Estimates for ideal, clean interfaces

| crystal | method | remark | ideal work of separation [J m⁻²] |
|---|---|---|---|
| CoPt(001) (P4/mmm)/copper aluminum ditelluride (103) (I-42d) stack | ML-r2SCAN+rVV10 | this method failed a lab check: work of separation | 2.47 |
| diniobium carbide (100) (Pnma)/TlAgTe(100) (Pnma) stack | ML-r2SCAN+rVV10 | this method failed a lab check: work of separation | 2.15 |
| copper germanium telluride (010) (Imm2)/iron platinum (100) (P4/mmm) stack | ML-r2SCAN+rVV10 | - | 2.1 |
| Ti2GaN(0001) (P6_3/mmc)/alumina(0001) (R-3c) stack | ML-r2SCAN+rVV10 | this method failed a lab check: work of separation | 1.55 |
| Ta2Se3(10-1) (P2_1/m)/indium phosphide (110) (F-43m) stack | ML-r2SCAN+rVV10 | this method failed a lab check: work of separation | 0.33 |
| nickel germanide (001) (Pnma)/V3Sb(100) (Pm-3n) stack | ML-r2SCAN+rVV10 | - | 3.18 |
| interface between magnesium(0001) and Sr-terminated strontium hafnate (010) (orthorhombic perovskite type) | ML-r2SCAN+rVV10 | this method failed a lab check: a work of adhesion's change between two substrates | 0.73 |
| rubidium calcium fluoride (100) (Pm-3m)/silicon carbide (110) (F-43m) stack | ML-r2SCAN+rVV10 | - | 1.46 |